Within ML-r²SCAN, LiSc2SbO6 (#113) is found to have a bulk modulus of 143 GPa.

amorphous As oxynitride with 28% N was studied in ML-r²SCAN (remark: a learned potential made the glass), where its predicted gap with tail states equals 2.4 eV.

amorphous 78Bi2O3·22Nb2O5 was studied in ML-r2SCAN+rVV10 (remark: a learned potential made the glass), where its Young's modulus equals 49 GPa.

the (1 0 5) LiHf2N3 surface (#71) was studied in ML-r²SCAN, where its ionization potential equals 4.3 eV.